# A fitted model's guesses for real and hypothetical materials (not calculations)

| Compound | Symmetry | Case | Functional | Remark | Result |
|---|---|---|---|---|---|
| amorphous (PbO)0.5(SnO2)0.5 | - | - | ML-DFT (r2SCAN) | a learned potential made the glass | static dielectric constant 17.5 |
| Y3Th6N8 | P-31m | - | ML-DFT (r2SCAN) | - | incompressibility 154 GPa |
| cubic ZrFe2 | Fd-3m | (311)-oriented surface | ML-DFT (r2SCAN) | - | specific surface energy 2.46 J m⁻² |
| tetragonal BaSr3LiIr3O12 | I-4m2 | - | ML-hybrid DFT (HSE06) | - | estimated energy band gap 0.09 eV |